Surrogate-model predictions

- 4H-silicon carbide, S_C–Ga_C: estimated HSE06 (remark: shallow levels aren't counted) charge-state transition level (+/0) under the CBM 0.18 eV
- baddeleyite (zirconia), S_O–C_O: estimated HSE06 (remark: shallow levels aren't counted) charge-state transition level (8+/6+) referenced to the VBM 0.91 eV
- alpha-quartz SiO2 in P3221, Fe on Si's site next to S on O's site: surrogate HSE06 Eb (positive means attraction) for Fe_Si[0] + S_O[0] -> (Fe_Si-S_O)[0] 1.8 eV
- gallium arsenide in F-43m, cubic, diffusion of gallium-site silver via gallium vacancies, zinc-blende, charge state -5: ML-r2SCAN migration barrier 1.93 eV